Values estimated by a neural network for possibly hypothetical materials.

crystal & space group & case & theory & remark & formation energy with Fermi level at valence band top (charge 0) [eV] \\
\hline
Ba1 O6 Ta2 & P-31m, No. 162 & N replacing O (N_O), growth conditions giving the lowest defect formation energy & ML-r2SCAN with HSE06 band edges & further charges may be stable & 2.5 \\
BaMgIn2P4 & P63/mmc & C on P's site, in the growth that favours it most & ML-r2SCAN with HSE06 band edges & further charges may be stable & 3.1 \\
Ca3ZnO4 & Pmmm & Ho on Ca's site, in the growth that favours it most & ML-r2SCAN with HSE06 band edges & further charges may be stable & 1.6 \\
Ag1 Ba1 Se3 Y1 & Cmcm, No. 63 & Mg replacing Y (Mg_Y), growth conditions giving the lowest defect formation energy & ML-r2SCAN+rVV10 with HSE06 band edges & further charges may be stable & 1.0 \\
icosahedral boron arsenide (B6As) & - & Na replacing As (Na_As), growth conditions giving the lowest defect formation energy & ML-r2SCAN with HSE06 band edges & further charges may be stable & 4.0 \\
In2 Mg1 S2 Se2 & R-3m, No. 166 & Se antisite on the S site (Se_S), growth conditions giving the lowest defect formation energy & ML-r2SCAN+rVV10 with HSE06 band edges & further charges may be stable & 0.0 \\
Ba1 Ni1 O2 & Cmcm, No. 63 & N replacing O (N_O), growth conditions giving the lowest defect formation energy & ML-r2SCAN with HSE06 band edges & further charges may be stable & 2.0 \\
SnGeTe2 & P63mc & Ge on Sn's site, in the growth that favours it most & ML-r2SCAN+rVV10 with HSE06 band edges & further charges may be stable & -0.1 \\
Ag2CdSnSe2S2 & Fmm2 & Ag vacancy, in the growth that favours it most & ML-r2SCAN with HSE06 band edges & further charges may be stable & 0.9 \\
Cd3 Se2 Te1 & Cc, No. 9 & native Te interstitial (Te_i), growth conditions giving the lowest defect formation energy & ML-r2SCAN with HSE06 band edges & further charges may be stable & 2.1 \\
Cd1 Te1 & F-43m, No. 216 & Li replacing Cd (Li_Cd), growth conditions giving the lowest defect formation energy & ML-r2SCAN+rVV10 with HSE06 band edges & further charges may be stable & 0.9 \\
S3 Sr1 & P-42_1m, No. 113 & N replacing S (N_S), growth conditions giving the lowest defect formation energy & ML-r2SCAN+rVV10 with HSE06 band edges & further charges may be stable & 3.0 \\
RbScSe3 & P21/c & N on Se's site, in the growth that favours it most & ML-r2SCAN+rVV10 with HSE06 band edges & further charges may be stable & 3.1 \\
HgGa4Sb4Te & R3m & F on Te's site, in the growth that favours it most & ML-r2SCAN+rVV10 with HSE06 band edges & further charges may be stable & 1.3 \\
ordered AgGa0.5Al0.5Te2 & I-4, No. 82 & N replacing Te (N_Te), growth conditions giving the lowest defect formation energy & ML-r2SCAN+rVV10 with HSE06 band edges & further charges may be stable & 3.8 \\
Sc2Se3 & C2/m & Sn on Sc's site, in the growth that favours it most & ML-r2SCAN with HSE06 band edges & further charges may be stable & 0.7 \\